Estimated by a model fitted to DFT

{"compound": "monoclinic HfO2", "space_group": "P2_1/c, monoclinic", "system": "N_O–Fe_Hf pair", "method": "surrogate HSE06", "association energy for Fe_Hf[-2] + N_O[-1] → (Fe_Hf–N_O)[-3] (energy released on pairing) [eV]": -0.63}
{"compound": "wurtzite GaN", "space_group": "P6_3mc, hexagonal", "system": "F_i–Y_Ga pair", "method": "surrogate HSE06", "association energy for Y_Ga[0] + F_i[-1] → (Y_Ga–F_i)[-1] (energy released on pairing) [eV]": 0.76}
{"compound": "c-Si", "system": "Ni_i–Pd_Si pair", "method": "ML-HSE06", "association energy for n-type limit, EF = Ec (energy released on pairing) [eV]": 0.53}
{"compound": "3C-SiC", "space_group": "F-43m, cubic", "system": "Te_Si–Ge_Si pair", "method": "estimated HSE06", "association energy for neutral defects (energy released on pairing) [eV]": -0.08}
{"compound": "monoclinic ZrO2", "space_group": "P21/c", "system": "As on O's site next to Ga on Zr's site", "method": "ML-estimated HSE06", "association energy for EF = Ev + Eg/2 (energy released on pairing) [eV]": 1.41}